Predictions of a model fitted to DFT for real and hypothetical materials:

We ran ML-r²SCAN+rVV10 on Mg3O2S (Cc) (at 300 K) and found that its lattice thermal conductivity without isotope scattering is 17.0 W/m-K.

We ran ML-DFT (r2SCAN) on melt-quenched amorphous Co0.8P0.12Ta0.08 (remark: a learned potential made the glass) and found that its gravimetric density is 9.56 g/cm3.

When hexagonal ScHf2Zn6 intermetallic (P6/mmm) is calculated with ML-DFT (r2SCAN), the G is 75 GPa.

We ran ML-DFT (r2SCAN) on hydrogen in silver at 600 K and found that its ΔG_seg (bulk → GB) is 0.00 eV.

When monoclinic strontium niobium oxide Sr4Nb3O10 (C2) is calculated with ML-r²SCAN+U, the bulk modulus B_0 is 157 GPa.

We ran ML-RPBE on the (112) surface of Li2B (I4/mcm) and found that its surface energy γ is 0.40 J m-2.

When the (11-21) surface of ScNbB4 (P6/mmm) is calculated with ML-DFT (PBEsol), the surface energy γ is 3.14 J m-2.

We ran ML-r²SCAN+D3 on glassy Te0.6As0.15Ge0.13Se0.12 (remark: a learned potential made the glass) and found that its predicted band gap excluding tail states is 1.06 eV.